Rough figures, taken from calculations and perturbed at random

| compound | symmetry | case | functional | remark | result |
|---|---|---|---|---|---|
| WS2 | P63/mmc | Ru interstitial [0], bulk 2H, unpaired electrons: 2 | approximate r2SCAN | - | energy barrier for diffusion (excluding formation) (within the (0 0 1) plane) 1.35 eV |
| monoclinic ZrO2 | - | one Ga atom in place of a host Zr atom in the first coordination shell of the Ta_Zr substitutional defect | approximate HSE06 | - | transition level above valence band (+1/0) 0.83 eV |
| rutile SnO2 | P42/mnm | nearest-neighbour pair of In on the Sn sublattice and the In_Sn substitutional defect | approximate HSE06 | - | transition level above valence band (+1/0) 0.22 eV |
| Sc2O3 | Ia-3 | vacancy-mediated C diffusion, bixbyite, on O's site, paired with a vacancy of O, charge 0 | approximate HSE06 | - | migration enthalpy (in all three dimensions) 2.63 eV |
| h-BN | P63/mmc | substitutional carbon on the nitrogen sublattice beside substitutional boron on the nitrogen sublattice | approximate HSE06 | B_N–C_N(+3) may not be converged; B_N(+1) may not be converged | charge-conserving binding energy for B_N(+1) + C_N(+1) + h⁺ → B_N–C_N(+3) 2.46 eV |
| Hf0.5Zr0.5O2 in hafnia's polar orthorhombic form, with Hf and Zr in alternate (001) planes | - | Mg on Hf's site next to W on Hf's site | approximate HSE06 | - | ε(0/-1) referenced to the valence band edge 3.54 eV |
| beta-Ga2O3 | C2/m | Be_Ga substitution next to Zn at a Ga site | approximate HSE06 | - | binding energy evaluated at the conduction band's bottom -0.22 eV |
| HfO2 | Pca21 | C_O-Y_Hf pair | approximate HSE06 | the host may rearrange around C_O–Y_Hf(+3); the host may rearrange around C_O(+4) | binding energy (positive if they attract) (C_O(+4) + Y_Hf(-1) → C_O–Y_Hf(+3)) 0.99 eV |
| diamond | - | Ge_C-V_C complex | approximate HSE06 | - | binding energy with the Fermi level at mid-gap 6.13 eV |
| GaN | P63mc | migration of interstitial tantalum, wurtzite, charge +2, unpaired electrons: 1 | approximate r2SCAN | - | energy barrier for diffusion (excluding formation) (within the (0 0 1) plane) 0.58 eV |
| diamond-cubic Ge | Fd-3m | Si-on-Ge substitution directly beside N occupying one Ge site | approximate HSE06 | - | transition level for +1/0 relative to the VBM 0.15 eV |
| La2O3 | P-3m1 | +3 state of Fe_int, hexagonal, unpaired electrons: 5 | approximate HSE06 | The lowest form's or the saddle's largest moves, in the smaller cell and then in HSE06, add up to over 0.8 Å, so HSE06's value is less sure | energy barrier for diffusion (excluding formation) (within the (0 0 1) plane) 0.61 eV |
| zinc-blende ZnSe | - | single N atom replacing Se and the Zn monovacancy side by side | approximate HSE06 | N_Se–v_Zn can rearrange into a lower defect | binding energy (attraction positive) for N_Se(-1) + v_Zn(-1) → N_Se–v_Zn(-2) 0.42 eV |
| 4H-SiC | - | complex of S at a C site and a C atom at an interstitial site | approximate HSE06 | S_C–C_i(+2) is lower with its parts further apart | stabilization energy of the pair in S_C(+2) + C_i(0) → S_C–C_i(+2) -0.51 eV |
| InGaZnO4 | - | interstitial Au atoms [+1], ordered crystalline | approximate r2SCAN | r2SCAN's barrier changed by +0.31 eV from the smaller supercell to the larger, so it may not be converged in the cell's size | migration barrier (along [0 1 0]) 1.41 eV |
| zinc-blende BAs | - | As_B-C_As pair | approximate HSE06 | As_B–C_As(0) can rearrange into a lower defect; As_B–C_As can rearrange into a lower defect | pair binding energy at total charge 0 1.56 eV |
| α-Al2O3 | - | Fe at an Al site | approximate HSE06 | - | ε(0/-1) − E_V 3.9 eV |
| zircon-type HfSiO4 | - | substitutional Al on the Si site and the P_Si substitutional defect on neighbouring sites | approximate HSE06 | - | neutral complex dissociation energy 6.66 eV |
| rutile GeO2 | - | nearest-neighbour configuration of Sb on the Ge sublattice and the Sb-on-Ge substitution | approximate HSE06 | - | binding energy for all-neutral constituents -1.14 eV |
| zinc-blende GaSb | - | substitutional Zr on the Ga sublattice diffusing with a Ga vacancy [-2] | approximate HSE06 | - | long-range migration barrier (at least along [1 2 -1]) 2.11 eV |
| anatase TiO2 | I41/amd | single H interstitial and N occupying one O site side by side | approximate HSE06 | - | binding energy (positive if they attract) (Fermi level at the conduction band's bottom) 0.74 eV |
| zinc-blende AlAs | - | Au on interstitial sites in the -1 charge state | approximate HSE06 | - | migration barrier (in all three dimensions) 0.76 eV |
| quartz (SiO2) | P3221 | first-neighbour pair formed by the B_Si substitutional defect and a single H interstitial | approximate HSE06 | - | binding energy with the Fermi level at the valence band's top 0.27 eV |
| silicon | - | substitutional Pt on the Si site paired with Sn on the Si sublattice at nearest-neighbour distance | approximate HSE06 | - | complex binding energy for total charge 0 -0.12 eV |